- AlCr5 (Cmmm): ML-r2SCAN incompressibility K 107 GPa